formula  space group  system  method  remark  defect's deepest level, from the nearer band edge [eV]
MgZn<sub>5</sub>O<sub>6</sub>  C2/m  Li<sub>Mg</sub> center  ML-r2SCAN+rVV10, against HSE06's band edges  -  0.386
Ag2BeSiS4  I-4  interstitial H  ML-r2SCAN, against HSE06's band edges  -  1.53
Ga<sub>7</sub>As<sub>3</sub>O<sub>18</sub>  P-1  Ru<sub>As</sub> center  ML-r2SCAN+rVV10, against HSE06's band edges  -  1.35
ordered Ga<sub>0.5</sub>Al<sub>1.5</sub>S<sub>3</sub>  P-1  Al<sub>Ga</sub> center  ML-r2SCAN, against HSE06's band edges  -  0.60
Zn<sub>2</sub>Al<sub>2</sub>Se<sub>5</sub>  Cmc2<sub>1</sub>  As<sub>Se</sub> center  ML-r2SCAN, against HSE06's band edges  -  0.97
MgSiO<sub>3</sub>  P2<sub>1</sub>/c  Al<sub>i</sub> center  ML-r2SCAN, against HSE06's band edges  -  2.28
LaTeBr  Pnma  S<sub>Br</sub> center  ML-r2SCAN+rVV10, against HSE06's band edges  -  0.326
Be<sub>4</sub>BPS<sub>4</sub>  Pmn2<sub>1</sub>  Ga<sub>Be</sub> center  ML-r2SCAN, against HSE06's band edges  -  0.57
ordered Sr<sub>0.25</sub>Ca<sub>0.75</sub>O  Pm-3m  K<sub>i</sub> center  ML-r2SCAN, against HSE06's band edges  -  0.489
AlP  F-43m  B<sub>i</sub> center  ML-r2SCAN, against HSE06's band edges  -  0.98
PtH<sub>2</sub>C<sub>4</sub>O<sub>4</sub>  C2/c  B<sub>C</sub> center  ML-r2SCAN, against HSE06's band edges  -  1.24
ordered Mg<sub>0.25</sub>Cd<sub>0.75</sub>S  P-43m  Na<sub>Mg</sub> center  ML-r2SCAN+rVV10, against HSE06's band edges  -  0.58
scheelite-type HoVO<sub>4</sub>  -  H<sub>i</sub> center  ML-r2SCAN, against HSE06's band edges  4f levels left out  1.25
GaAlO3  R-3  interstitial Ni  ML-r2SCAN, against HSE06's band edges  -  2.44
MgBeTe<sub>2</sub>  P-4m2  Ti<sub>i</sub> center  ML-r2SCAN+rVV10, against HSE06's band edges  -  1.00
C<sub>18</sub>H<sub>15</sub>CrNO<sub>3</sub>  P-1  Nb<sub>Cr</sub> center  ML-r2SCAN, against HSE06's band edges  -  1.19
Hf<sub>2</sub>SnO<sub>5</sub>  P2<sub>1</sub>/c  Cr<sub>Hf</sub> center  ML-r2SCAN+rVV10, against HSE06's band edges  -  1.11
Cu<sub>2</sub>HgGeTeS<sub>3</sub>  Cm  Ta<sub>Cu</sub> center  ML-r2SCAN, against HSE06's band edges  -  0.276
zincblende CdO  -  Li<sub>Cd</sub> center  ML-r2SCAN, against HSE06's band edges  -  0.204
Si  Cmcm  S<sub>Si</sub> center  ML-r2SCAN, against HSE06's band edges  -  0.377
NdAlO<sub>3</sub>  Imma  Sr<sub>i</sub> center  ML-r2SCAN, against HSE06's band edges  4f levels left out  1.25
Ag<sub>2</sub>PdCl<sub>4</sub>  Pbca  S<sub>Cl</sub> center  ML-r2SCAN+rVV10, against HSE06's band edges  -  1.08
Cd<sub>2</sub>Ag<sub>4</sub>GePtO<sub>8</sub>  Pna2<sub>1</sub>  Cr<sub>Ge</sub> center  ML-r2SCAN, against HSE06's band edges  -  0.479
Ba3VAs3O  Pnma  Cd on As's site  ML-r2SCAN+rVV10, against HSE06's band edges  -  0.51
As<sub>2</sub>Se<sub>3</sub>  C2/m  Ga<sub>i</sub> center  ML-r2SCAN+rVV10, against HSE06's band edges  -  0.359
MgMoO<sub>4</sub>  C2/m  Na<sub>i</sub> center  ML-r2SCAN, against HSE06's band edges  -  1.48
In<sub>2</sub>O<sub>3</sub>  Ia-3  Ni<sub>In</sub> center  ML-r2SCAN, against HSE06's band edges  -  1.20
BeInPSe  R3m  Mn<sub>In</sub> center  ML-r2SCAN+rVV10, against HSE06's band edges  -  0.61
Ga7BN8  Cm  Ti on Ga's site  ML-r2SCAN, against HSE06's band edges  -  0.83
ordered Mg<sub>0.5</sub>Zn<sub>0.5</sub>O  P3m1  Li<sub>Mg</sub> center  ML-r2SCAN, against HSE06's band edges  -  0.87
Al<sub>2</sub>SiO<sub>5</sub>  Pnnm  Ni<sub>i</sub> center  ML-r2SCAN, against HSE06's band edges  -  2.83
ordered Ge<sub>0.5</sub>Si<sub>0.5</sub>O<sub>2</sub>  P3<sub>1</sub>21  H<sub>i</sub> center  ML-r2SCAN, against HSE06's band edges  -  1.81